# Approximate values from a learned model for known or invented materials

1. Ga4Y2N (No. 71): ML-r²SCAN bulk over shear modulus 1.60
2. CuYCaSe2S (No. 63): ML-r²SCAN bulk over shear modulus 2.04
3. Ca4Ir (Cmmm): ML-r2SCAN+rVV10 bulk over shear modulus 1.69
4. SnGaZn2Au4 (No. 139): ML-r²SCAN bulk over shear modulus 7.63
5. Bi3LaS6 (P21/m): ML-r2SCAN+rVV10 bulk over shear modulus 2.58
6. Pt5Fe3Mg13YLa (No. 146): ML-r²SCAN bulk over shear modulus 2.51
7. In5Ir6Mg (No. 71): ML-r²SCAN bulk over shear modulus 2.26
8. Sr5Rb8Te2Br14 (No. 5): ML-r2SCAN+rVV10 bulk over shear modulus 2.01
9. BaGaAl4 (Pmma): ML-r²SCAN bulk over shear modulus 1.69
10. ScMgIr4 (F-43m): ML-r²SCAN bulk over shear modulus 2.87
11. C4H10Br4Na2O7 (No. 2): ML-r2SCAN+rVV10 bulk over shear modulus 2.33
12. W5Al2Sc3O20 (No. 4): ML-r2SCAN+U bulk over shear modulus 2.12
13. Co2La2SrO7 (No. 139): ML-r2SCAN+U bulk over shear modulus 1.79
14. Ni6O (No. 162): ML-r²SCAN bulk over shear modulus 2.71
15. Al8Y2Ca (No. 55): ML-r²SCAN bulk over shear modulus 1.36
16. IrFeV2 (No. 165): ML-r²SCAN bulk over shear modulus 2.33
17. CuVEuCa5P5 (No. 194): ML-r²SCAN bulk over shear modulus 1.56
18. Ir2NbYSb2 (No. 31): ML-r²SCAN bulk over shear modulus 2.15
19. Cu4BaYSi2 (No. 166): ML-r²SCAN bulk over shear modulus 2.18
20. Pt5Ni8CdNb3 (No. 1): ML-r²SCAN bulk over shear modulus 2.52
21. Pt9NbMg2 (No. 123): ML-r²SCAN bulk over shear modulus 2.30
22. AsIr6Al5 (No. 15): ML-r²SCAN bulk over shear modulus 2.10
23. VCoZr (No. 189): ML-r²SCAN bulk over shear modulus 3.04
24. Bi12Zn2Mg4Ba9 (No. 11): ML-r²SCAN bulk over shear modulus 1.60